Values estimated by a neural network for materials that may not exist

We ran ML-r²SCAN with HSE06 band edges on Cl_O in ZrSiO4 [I4_1/a] (remark: further charges may be stable) and found that its transition level above valence band (+1/0) is 5.1 eV.

We ran ML-DFT (r2SCAN) on the interchange of one Fe atom and one Sn atom in FeSnAu2 [P4/mmm] (charge: 0) and found that its energy to exchange two nearby atoms is 0.8 eV.

When AlSiP3H [Cmm2] is calculated with ML-DFT (r2SCAN), the predicted band gap is 1.6 eV.

When Sc4SnKN2 [P-6m2] is calculated with ML-DFT (r2SCAN), the energy of formation is -1.2 eV/atom.

When Mg2ZnIn2GeS8 [P-1] is calculated with ML-r²SCAN+rVV10 (remark: without LO-TO splitting), the top optical phonon is 414 cm-1.

We ran ML-r²SCAN+rVV10 on KHF [I4/mmm] and found that its mean electron mass is 0.9 m_e.

When Nd2Ni2Ga [C2] is calculated with ML-DFT (r2SCAN), the shear modulus is 25 GPa.

We ran ML-DFT (r2SCAN) on a U2Y6B(111) slab [Fm-3m] and found that its surface energy is 1.0 J/m2.

When the (331) surface of YAg2In [Fm-3m] is calculated with ML-DFT (r2SCAN), the work function is 3.8 eV.

When a Mg4Cd2Pd3O12(511) slab [Cmmm] (from the bulk band edges) is calculated with ML-hybrid DFT (HSE06), the ionization energy is 6.9 eV.

When Mg4AuBi [P4/mmm] is calculated with ML-DFT (r2SCAN), the bulk modulus is 49 GPa.

When Cmcm BaPd(010) on Fm-3m Ag(100) is calculated with ML-r²SCAN+rVV10 (remark: this method failed a lab check), the work of separation is 1.2 J/m².

We ran an ML model of a dielectric-dependent hybrid + SOC on the SrZr0.25Sn0.75O3/PbZr0.25Sn0.75O3 heterojunction grown on LaInO3(001) (remark: this method failed a lab check) and found that its hole barrier from the first layer into the second is -1.1 eV.

We ran ML-DFT (r2SCAN) on amorphous Y60Si32Al8 oxide (remark: a learned potential made the glass) and found that its formation energy is -3.5 eV/atom.

When the aluminum arsenide/GaAsP (P fraction 0.375) heterojunction grown on In0.125Ga0.875P(001) is calculated with ML-HSE06 + SOC (remark: this method failed a lab check), the hole barrier from the first layer into the second is -0.4 eV.

When a-Nb28Se72 is calculated with ML-r²SCAN+rVV10 (remark: a learned potential made the glass), the Young's modulus is 28 GPa.